# ML estimates for materials that may not exist (not first-principles results)

We ran ML-DFT-r2SCAN on Ca8Rh2N3 (space group C2/m, no. 12) and found that its luminous transmittance T_lum for a 10 nm thin film is 43.8 %.
We ran ML-DFT-r2SCAN on Zr3Ru (space group P4/mmm, no. 123) and found that its luminous transmittance T_lum for a 10 nm thin film is 20.1 %.
We ran ML-DFT-r2SCAN on Ca6Sc2VC2S4 (space group R-3m, no. 166) and found that its luminous transmittance T_lum for a 10 nm thin film is 62.3 %.
We ran ML-DFT-r2SCAN on WRh5Ir4 (space group P1, no. 1) and found that its luminous transmittance T_lum for a 10 nm thin film is 9.0 %.